Estimates, from a fitted model

# ML-estimated characteristic Debye temperature [K]; ML-estimated energy of formation [eV atom⁻¹]
ErGePd: 275 -1.0
Gd-Rh compound Gd3Rh4: 208 -0.71
Ba-Sn-In compound BaSn2.7In0.3: 179 -0.53
DySiAu: 296 -0.8
CrRb2H8Cl5O4: 232 -1.4
I-43d Tb3Sb4Pd3: 246 -1.1
SPd2Al: 212 -0.75
La-Y compound La0.58Y0.42: 168 -0.05